Learned estimates of DFT results.

ML-r2SCAN+rVV10 with HSE06 band edges predicts that a film of PbSe (100) (Fm-3m) on GeO2 (10-10) (P3_121) has a valence band offset of PbSe with respect to GeO2 of 3.58 eV. ML-r2SCAN+rVV10 with HSE06 band edges predicts that R-3m KErTe2(10-14) on Ia-3 Lu2O3(100) (remark: 4f levels left out) has a valence band offset of KErTe2 with respect to Lu2O3 of 2.90 eV. ML-r2SCAN+rVV10 with HSE06 band edges predicts that a film of BaCu2S2 (100) (Pnma) on K2S3 (110) (Cmc2_1) has a valence band offset of BaCu2S2 with respect to K2S3 of 0.58 eV. ML-r2SCAN+rVV10 with HSE06 band edges predicts that a film of YOF (0001) (R-3m) on BiO2 (111) (C2/c) has a valence band offset of YOF with respect to BiO2 of 0.42 eV.